# Properties predicted by machine learning for materials that may not exist (not first-principles results)

1. TlBiS2 (thallium bismuth sulfide) (Fd-3m): ML-r2SCAN+rVV10, without spin-orbit coupling, averaged at 300 K, over all directions mean hole effective mass m_h* 0.277 m_0
2. MgGeN2 (magnesium germanium nitride) (P3m1): an ML model of a calculation of effective masses (r2SCAN on HSE06's structure, without spin-orbit coupling) mean hole effective mass m_h* 1.54 m_0
3. Li2CoSnO4 (C2): ML-r2SCAN+U hole effective mass m_h* 5.5 m_0
4. LuNbO2 (P63/mmc): ML-r2SCAN meta-GGA hole effective mass m_h* 0.55 m_0
5. Si17H13F4POSe (P-1): ML-r2SCAN+rVV10 hole effective mass m_h* 2.60 m_0
6. CsK4Li2In9As6Se8 (P1): ML-r2SCAN+rVV10 hole effective mass m_h* 0.83 m_0
7. BaTbBS4 (P21/m): ML-r2SCAN meta-GGA hole effective mass m_h* 0.82 m_0
8. Tl3Mn2S4 (Pnma): ML-r2SCAN meta-GGA hole effective mass m_h* 2.97 m_0
9. BaMg2(AsO4)2 (R-3): ML-r2SCAN meta-GGA hole effective mass m_h* 4.0 m_0
10. RbCdGaF6 (Imma): ML-r2SCAN meta-GGA hole effective mass m_h* 2.91 m_0
11. CsLiMnCrGa2Cl14 (P-1): ML-r2SCAN+U+rVV10 hole effective mass m_h* 16.1 m_0
12. C11H8IN3O2 (P-1): ML-r2SCAN+rVV10 hole effective mass m_h* 6.1 m_0
13. Cs3U2PuSe6 (P32): ML-r2SCAN+rVV10 hole effective mass m_h* 3.2 m_0
14. Cs2YAcSe4 (P2/m): ML-r2SCAN+rVV10 hole effective mass m_h* 0.94 m_0
15. BaSrSnO4 (P2/m): ML-r2SCAN+rVV10 hole effective mass m_h* 2.30 m_0
16. Li7BiS2 (I41/amd): ML-r2SCAN+rVV10 hole effective mass m_h* 0.60 m_0
17. SrLaAuSe3 (P21/m): ML-r2SCAN+rVV10 hole effective mass m_h* 0.74 m_0
18. Rb2YPuS4 (P2/m): ML-r2SCAN+rVV10 hole effective mass m_h* 1.93 m_0
19. Mg6Sn2NH (Fm-3m): ML-r2SCAN meta-GGA hole effective mass m_h* 0.246 m_0
20. NaAcSe2 (R-3m): ML-r2SCAN+rVV10 hole effective mass m_h* 1.43 m_0
21. Sr2TeSe2 (I4/mmm): ML-r2SCAN+rVV10 hole effective mass m_h* 0.56 m_0
22. AgS2Cl (P21/c): ML-r2SCAN+rVV10 hole effective mass m_h* 1.32 m_0
23. Mg31PtC48 (Cm): ML-r2SCAN meta-GGA hole effective mass m_h* 2.30 m_0
24. PbPaF7 (P21/m): ML-r2SCAN meta-GGA hole effective mass m_h* 2.73 m_0
25. AlH16C8O2Br2 (P-1): ML-r2SCAN+rVV10 hole effective mass m_h* 7.3 m_0
26. UHIF (R3m): ML-r2SCAN+rVV10 hole effective mass m_h* 19.4 m_0
27. C18H15FN2O2 (P-1): ML-r2SCAN+rVV10 hole effective mass m_h* 10.6 m_0
28. MgPNS2 (Pnc2): ML-r2SCAN+rVV10 hole effective mass m_h* 1.43 m_0
29. NiMg14ZnO16 (P4/mmm): ML-r2SCAN meta-GGA hole effective mass m_h* 3.02 m_0
30. C7H3BaNO4 (C2/c): ML-r2SCAN+rVV10 hole effective mass m_h* 9.1 m_0
31. C16H16P2O2Se2 (C2/c): ML-r2SCAN+rVV10 hole effective mass m_h* 5.0 m_0
32. Be5CO5 (Imm2): ML-r2SCAN meta-GGA hole effective mass m_h* 1.48 m_0